These calculated values have been blurred a little, so none is exact

Formula	Space group	System	Functional	Remark	Result
orthorhombic HfO₂ (hafnia)	Pca2₁	C–H complex (C_O–Hᵢ)	approximate HSE06	-	transition level (+3/+1) above E_v 2.71 eV
zinc-blende GaAs	F-43m	Be on Ga's site next to Ga on As's site	approximate HSE06	-	double acceptor level (-1/-2) above E_v 1.79 eV
monoclinic zirconium dioxide	P2₁/c	N–Sc complex (N_O–Sc_Zr)	approximate HSE06	N_O–Sc_Zr(+4) may not be converged; the host may rearrange around N_O–Sc_Zr(+3)	transition level (+4/+3) above E_v 1.45 eV
alpha-quartz silicon dioxide	P3₂21	C–Cu complex (C_O–Cuᵢ)	approximate HSE06	the host may rearrange around C_O–Cu_i(-3); C_O–Cu_i(-3) may not be converged	transition level (-1/-3) above E_v 7.57 eV
4H-SiC	P63mc	Ge on Si's site next to interstitial O	approximate HSE06	at or just beyond a band edge in HSE06	double donor level (+2/+1) above E_v 0.29 eV
θ-aluminum oxide	-	Hf–Si complex (Hf_Al–Si_Al)	approximate HSE06	-	acceptor level (0/-1) above E_v 5.97 eV
hexagonal boron nitride	-	C–N complex (C_B–N_B)	approximate HSE06	-	acceptor level (0/-1) above E_v 3.61 eV
cubic Y2O3	Ia-3	vacancy of Y next to interstitial H	approximate HSE06	the host may rearrange around v_Y–H_i(+2); the host may rearrange around v_Y–H_i(+1)	double donor level (+2/+1) above E_v 0.61 eV
zinc-blende aluminum arsenide	-	Si–vacancy complex (Si_Al–V_Al)	approximate HSE06	Si_Al–v_Al can rearrange into a lower defect	double acceptor level (-1/-2) above E_v 1.08 eV
wurtzite aluminum nitride	-	B–Sc complex (B_Al–Sc_Al)	approximate HSE06	-	donor level (+1/0) above E_v 0.57 eV
orthorhombic Si₂N₂O (disilicon dinitride oxide)	Cmc2₁	N–vacancy complex (N_O–V_O)	approximate HSE06	-	donor level (+1/0) above E_v 2.18 eV
cubic diamond (carbon)	-	O–Sn complex (O_C–Sn_C)	approximate HSE06	-	acceptor level (0/-1) above E_v 3.62 eV
silicon-I	-	Ge–Pt complex (Ge_Si–Pt_Si)	approximate HSE06	-	double donor level (+2/+1) above E_v -0.15 eV
β-silicon nitride	P6₃/m	B–Mg complex (B_Si–Mg_Si)	approximate HSE06	-	triple acceptor level (-2/-3) above E_v 2.29 eV
2H-molybdenum disulphide	-	Se–Ti complex (Se_S–Ti_Mo)	approximate HSE06	-	double acceptor level (-1/-2) above E_v 1.11 eV